Machine-learning estimates, not calculations

ML-r²SCAN+rVV10 predicts that trigonal Ti3O (0001) covered by cubic Th (100) has a work of separation of 3 J m-2.
ML-r²SCAN+rVV10 predicts that orthorhombic Sr2Nb2O7 (010) covered by hexagonal VB2 (10-12) (remark: this method failed a lab check: work of separation) has a work of separation of 1.7 J m-2.
ML-r²SCAN+rVV10 gives tetragonal Mo2B (001) covered by cubic ErMg (100) a work of separation of 3.9 J m-2.
ML-r²SCAN+rVV10 predicts that orthorhombic Nb2C (100) covered by cubic ScPt (110) has a work of separation of 2.8 J m-2.
ML-r²SCAN+rVV10 gives cubic K3OI (100) covered by cubic Cu3TaTe4 (100) a work of separation of 1 J m-2.
ML-r²SCAN+rVV10 gives cubic PtP2 (100) covered by monoclinic HfTe3 (001) (remark: this method failed a lab check: work of separation) a work of separation of 0.6 J m-2.
ML-r²SCAN+rVV10 predicts that TaN (10-10) (P-6m2) covered by tetragonal Hf5Te4 (110) has a work of separation of 1.5 J m-2.
ML-r²SCAN+rVV10 predicts that trigonal BeF2 (10-10) covered by hexagonal Hf (10-10) (remark: this method failed a lab check: work of separation) has a work of separation of 1.5 J m-2.
ML-r²SCAN+rVV10 gives hexagonal TaGe2 (0001) covered by cubic Ti3AlN (100) a work of separation of 3.4 J m-2.
ML-r²SCAN+rVV10 gives Fd-3m LuRh2(110) on R-3c LaCuO3(10-14) a work of separation of 4 J m-2.
ML-r²SCAN+rVV10 gives P63/mmc Tm(0001) on P63/mmc Ru(0001) a work of separation of 4.4 J m-2.
ML-r²SCAN+rVV10 predicts that Pm-3m MgPd(110) on P21/c MoO2(10-1) has a work of separation of 1.6 J m-2.
ML-r²SCAN+rVV10 gives P63/mmc PtSn(10-11) on I41/amd Mo2N(101) a work of separation of 3.9 J m-2.
ML-r²SCAN+rVV10 gives Pm-3m Cu3Au(100) on R-3c LaAlO3(01-12) (remark: this method failed a lab check: work of separation) a work of separation of 1.3 J m-2.
ML-r²SCAN+rVV10 gives tetragonal WSi2 (001) covered by cubic RhSi (100) a work of separation of 3.4 J m-2.
ML-r²SCAN+rVV10 gives orthorhombic CaTiO3 (010) covered by rhombohedral NaHoS2 (10-14) a work of separation of 1.6 J m-2.
ML-r²SCAN+rVV10 gives Fm-3m NaCl(110) on Fm-3m KI(110) a work of separation of 0.3 J m-2.
ML-r²SCAN+rVV10 gives P-62m TaN(10-10) on Fm-3m Ag(100) a work of separation of 2.6 J m-2.
ML-r²SCAN+rVV10 gives tetragonal MnPt (110) covered by cubic PtSn2 (111) a work of separation of 2.1 J m-2.
ML-r²SCAN+rVV10 gives orthorhombic BiCuS2 (001) covered by cubic HfIr3 (100) (remark: this method failed a lab check: work of separation) a work of separation of 2.6 J m-2.
ML-r²SCAN+rVV10 predicts that tetragonal BaZrN2 (001) covered by trigonal MgI2 (0001) has a work of separation of 0.3 J m-2.
ML-r²SCAN+rVV10 gives trigonal Mg4Ta2O9 (0001) covered by W (111) (Im-3m) (remark: this method failed a lab check: work of separation) a work of separation of 1.2 J m-2.
ML-r²SCAN+rVV10 predicts that monoclinic CuAl (001) covered by orthorhombic NiB (010) has a work of separation of 3.6 J m-2.
ML-r²SCAN+rVV10 predicts that trigonal PtSe2 (0001) covered by hexagonal V2GaC (0001) has a work of separation of 2.5 J m-2.
ML-r²SCAN+rVV10 predicts that cubic PbSe (100) covered by cubic HoTe (100) (remark: this method failed a lab check: work of separation) has a work of separation of 1 J m-2.
ML-r²SCAN+rVV10 gives a CuZn (110)/Nb2C (0001) stack (remark: this method has passed no lab check, and failed one on pairs that react) a work of separation of 3.9 J m-2.
ML-r²SCAN+rVV10 predicts that monoclinic Ag2SiS3 (10-1) covered by orthorhombic SrZnO2 (001) has a work of separation of 1 J m-2.
ML-r²SCAN+rVV10 predicts that tetragonal VNi3 (112) covered by cubic TiTc (111) has a work of separation of 4.5 J m-2.
ML-r²SCAN+rVV10 predicts that P21/m ZrTe3(001) on P63/mmc InGaO3(11-20) (remark: this method failed a lab check: work of separation) has a work of separation of 0.4 J m-2.
ML-r²SCAN+rVV10 predicts that monoclinic InTaO4 (110) covered by orthorhombic Sr2GeSe4 (010) has a work of separation of 1 J m-2.
ML-r²SCAN+rVV10 gives rhombohedral IrF3 (0001) covered by cubic Cu (100) (remark: this method failed a lab check: work of separation) a work of separation of 2.3 J m-2.
ML-r²SCAN+rVV10 predicts that tetragonal CdSnP2 (101) covered by orthorhombic ZrPtGe (001) (remark: this method failed a lab check: work of separation) has a work of separation of 1.8 J m-2.